# Surrogate-model predictions for materials that may not exist

crystal; symmetry; case; functional; result
Sr2MgSbN; P21/m, #11; 300 K; ML-r²SCAN+rVV10; isotopically pure lattice thermal conductivity 3.6 W/(m K)
Ba2Cd2TeO6Br2; P21/c, #14; 300 K; ML-r²SCAN; isotopically pure lattice thermal conductivity 0.83 W/(m K)
Ca4SnSe2S3; P4/nmm, #129; temperature: 300; ML-r²SCAN+rVV10; mean lattice thermal conductivity with one isotope of each element at 300 K by the Boltzmann equation in r2SCAN 5.0 W/(m K)
SrMnMoO6; P312, #149; 300 K; ML-r²SCAN+U; isotopically pure lattice thermal conductivity 4.7 W/(m K)
Zn3Al2S6; Cm, #8; -; ML-r²SCAN+rVV10; mean lattice thermal conductivity with one isotope of each element at 300 K by the Boltzmann equation in r2SCAN 11.2 W/(m K)
C17H17BrN2; P-1, #2; 300 K; ML-r²SCAN; isotopically pure lattice thermal conductivity 1.24 W/(m K)
NbIn31P32; P-43m, #215; temperature: 300; ML-r²SCAN+rVV10; mean lattice thermal conductivity with one isotope of each element at 300 K by the Boltzmann equation in r2SCAN 27.4 W/(m K)
cubic perovskite lithium barium fluoride; -; 300 K; ML-r²SCAN; isotopically pure lattice thermal conductivity 3.8 W/(m K)
Th2Nb3Se10I4Br6; Pc, #7; 300 K; ML-r²SCAN+rVV10; isotopically pure lattice thermal conductivity 0.67 W/(m K)
cadmium diphosphide; I4122, #98; temperature: 300; ML-r²SCAN+rVV10; mean lattice thermal conductivity with one isotope of each element at 300 K by the Boltzmann equation in r2SCAN 5.6 W/(m K)
MgZnCl4; I41cd; temperature: 300; ML-r²SCAN; mean lattice thermal conductivity with one isotope of each element at 300 K by the Boltzmann equation in r2SCAN 0.56 W/(m K)
NdVO4; I41/amd; at 300 K; ML-r²SCAN; isotopically pure lattice thermal conductivity 9.1 W/(m K)
Cs2KPaS4; P2/m, #10; -; ML-r²SCAN+rVV10; mean lattice thermal conductivity with one isotope of each element at 300 K by the Boltzmann equation in r2SCAN 1.42 W/(m K)
GaSiAs; Pmn21, #31; 300 K; ML-r²SCAN+rVV10; isotopically pure lattice thermal conductivity 46 W/(m K)
Ag2Al2O3Se; C2, #5; 300 K; ML-r²SCAN+rVV10; isotopically pure lattice thermal conductivity 1.15 W/(m K)
Ra4SeS3; C2/m, #12; -; ML-r²SCAN+rVV10; mean lattice thermal conductivity with one isotope of each element at 300 K by the Boltzmann equation in r2SCAN 3.5 W/(m K)
ZnBeS2; Pna21; at 300 K; ML-r²SCAN; isotopically pure lattice thermal conductivity 19.4 W/(m K)
Rb2Zr(BrO3)6; R-3; at 300 K; ML-r²SCAN; isotopically pure lattice thermal conductivity 0.82 W/(m K)
copper antimony ditelluride; Pnma, #62; temperature: 300; ML-r²SCAN+rVV10; mean lattice thermal conductivity with one isotope of each element at 300 K by the Boltzmann equation in r2SCAN 1.41 W/(m K)
Rb2GeW3O12; C2; -; ML-r²SCAN; mean lattice thermal conductivity with one isotope of each element at 300 K by the Boltzmann equation in r2SCAN 1.63 W/(m K)
Ag7Ga8RuTe4S12; P1; at 300 K; ML-r²SCAN; isotopically pure lattice thermal conductivity 0.80 W/(m K)
LaAl4As5; P3m1, #156; temperature: 300; ML-r²SCAN; mean lattice thermal conductivity with one isotope of each element at 300 K by the Boltzmann equation in r2SCAN 12.0 W/(m K)
Ca4MgMoO8; Cmmm, #65; 300 K; ML-r²SCAN+U; isotopically pure lattice thermal conductivity 4.3 W/(m K)
Zr3Ni4Bi4; Cm, #8; 300 K; ML-r²SCAN; isotopically pure lattice thermal conductivity 5.7 W/(m K)